ML-r²SCAN+rVV10 with HSE06 band edges gives an AuZn(111) contact on MgF₂(101), lattice match 2 (remark: this method failed a lab check) an electron barrier of 3.09 eV. ML-r²SCAN+rVV10 with HSE06 band edges predicts that an Ir(100) contact on Al₆Ge₅(112̄0) (remark: this method failed a lab check) has an electron barrier of 0.78 eV. ML-r²SCAN+rVV10 with HSE06 band edges predicts that a CuAu(001) contact on BeS(100) (remark: this method failed a lab check) has an electron barrier of 1.74 eV. ML-r²SCAN+rVV10 with HSE06 band edges gives a TaN(101̄0) (P6̄2m) contact on SrBi₂Ta₂O₉(110) (remark: this method failed a lab check) an electron barrier of 0.24 eV. ML-r²SCAN+rVV10 with HSE06 band edges gives a δ-NbN(100) contact on MgF₂(100) (remark: this method failed a lab check) an electron barrier of 1.87 eV. ML-r²SCAN+rVV10 with HSE06 band edges gives a SmRh(110) contact on SiO₂(110) (I4̄2d) (remark: this method failed a lab check; 4f levels left out) an electron barrier of 2.51 eV. ML-r²SCAN+rVV10 with HSE06 band edges gives Pm-3m LaCd(110) on P-31m CaSb2O6(11-20) (remark: this method failed a lab check) an electron barrier of 0.38 eV. ML-r²SCAN+rVV10 with HSE06 band edges predicts that a WSi₂(001) contact on Sc₂Si₂O₇(110) (remark: this method failed a lab check) has an electron barrier of 1.36 eV.